# ML estimates for materials that may not exist (not simulated directly)

We ran ML-r²SCAN on Ca₂Si (space group #189) and found that its ħω_p is 0.55 eV.
When LiSr2AlSn2 (space group P3m1) is calculated with ML-r²SCAN, the ħω_p is 0.79 eV.
We ran ML-r2SCAN+rVV10 on La₂P₄Te₅Y₆ (space group #164) and found that its ħω_p is 2.71 eV.
We ran ML-r²SCAN on ZrFe2Ag8 (space group C2/m) and found that its ħω_p is 3.32 eV.
We ran ML-r²SCAN on ScTi3Mn8 (space group P3m1) and found that its ħω_p is 1.62 eV.
When AlNi₂SiTiV (space group #123) is calculated with ML-r²SCAN, the ħω_p is 2.23 eV.
When AuPd₂Zn₅ (space group #139) is calculated with ML-r²SCAN, the ħω_p is 7.66 eV.
We ran ML-r²SCAN on Mg₅Ni (space group #189) and found that its ħω_p is 5.66 eV.
When BaPd₆Sn₄ (space group #187) is calculated with ML-r²SCAN, the ħω_p is 3.72 eV.
When In4Si (space group P2/m) is calculated with ML-r2SCAN, from the Fermi surface, the mean free-carrier plasma frequency ωpl is 7.80 eV.
When BaAg2SnGe (space group I4mm) is calculated with ML-r²SCAN, the ħω_p is 5.00 eV.
When Co₂N₃ScSr₂ (space group #63) is calculated with ML-r²SCAN, the ħω_p is 1.27 eV.
When AgMg₆Sn (space group #187) is calculated with ML-r²SCAN, the ħω_p is 5.24 eV.
When Al₃CuIn₃Pd₂ (space group #189) is calculated with ML-r²SCAN, the ħω_p is 5.63 eV.
We ran ML-r²SCAN on Hf₃N₁₃Ti₁₀Zr₂ (space group #12) and found that its Drude plasma frequency calculated with r2SCAN is 4.49 eV.
We ran ML-r²SCAN on In₃Pd₁₄Ti₁₇Zn₁₂ (space group #191) and found that its ħω_p is 1.88 eV.